{"formula": "UNi2Al3", "sg": "P6/mmm", "xc": "ML-r2SCAN", "magnetic energy difference ΔE = E_other − EFM (lowest-energy other order) [meV per magnetic atom]": -30}
{"formula": "NiSn2O5", "sg": "P-1", "xc": "ML-r2SCAN+U", "magnetic energy difference ΔE = E_other − EFM (lowest-energy other order) [meV per magnetic atom]": -4}
{"formula": "MnPd", "sg": "P-6m2", "xc": "ML-r2SCAN", "magnetic energy difference ΔE = E_other − EFM (lowest-energy other order) [meV per magnetic atom]": -147}
{"formula": "ordered CaW0.5Mo0.5O4", "sg": "C2/m", "xc": "ML-r2SCAN", "magnetic energy difference ΔE = E_other − EFM (lowest-energy other order) [meV per magnetic atom]": -2}